Surrogate-model predictions

formula & symmetry & system & theory & migration barrier [eV] \\
\hline
zinc-blende aluminium arsenide & - & migration of the B interstitial, triply positive & surrogate r2SCAN meta-GGA & 0.75 \\
diamond-cubic germanium & - & diffusion of the Ni$_\text{Ge}$-V$_\text{Ge}$ complex, singly positive & ML-predicted r2SCAN meta-GGA & 0.84 \\
AlN & P63mc & Ge migration by the interstitial mechanism, wurtzite, charge -2 & ML-predicted r2SCAN meta-GGA & 1.55 \\
ordered ferroelectric Hf$_{0.5}$Zr$_{0.5}$O$_{2}$ & - & migration of the Ta interstitial, net charge +5 & ML-predicted r2SCAN meta-GGA & 2.46 \\
orthorhombic disilicon dinitride oxide & - & migration of the Cu interstitial, doubly positive & ML-estimated HSE06 hybrid DFT & 0.38 \\
ZnS & F-43m & Ga migration by the interstitial mechanism, zinc-blende, charge -1 & ML-estimated HSE06 hybrid DFT & 0.9 \\
monoclinic zirconium oxide & - & migration of the Na interstitial, singly positive & surrogate r2SCAN meta-GGA & 2.34 \\
zinc-blende ZnTe & - & migration of the Pd interstitial, singly positive & ML-estimated r2SCAN meta-GGA & 0.3 \\